Surrogate-model predictions for known or invented materials (not calculations).

Within ML-DFT-r2SCAN, the (111) face of La₃Rh₂Ga₃ (C2/m) is found to have a surface energy per unit area of 1.0 J/m2.
Within ML-DFT-r2SCAN, the (112̄0) face of LaRhPtIn (P6̄m2) is found to have a surface energy per unit area of 1.2 J/m2.
The (100) face of Tb₂Ge₂Ga (P4/mbm) was studied in ML-DFT-r2SCAN, where its surface energy per unit area equals 0.9 J/m2.
The (110) face of Zn₂₇TeS₂₆ (F4̄3m) was studied in ML-DFT-r2SCAN, where its surface energy per unit area equals 0.5 J/m2.
Within ML-DFT-r2SCAN, the (110) face of Co₆Ni₃B₂OsPd (Pnnm) is found to have a surface energy per unit area of 2.3 J/m2.
Within ML-DFT-r2SCAN, the (2-1-11) surface of Ca(BrO3)2 (P-3) is found to have a surface energy per unit area of 0.3 J/m2.
The (10-13) surface of LaMgNi3B (P6/mmm) was studied in ML-r2SCAN+rVV10, where its surface energy per unit area equals 1.7 J/m2.
The (112) face of LiMg₇ (I4/mmm) was studied in ML-DFT-r2SCAN, where its surface energy per unit area equals 0.7 J/m2.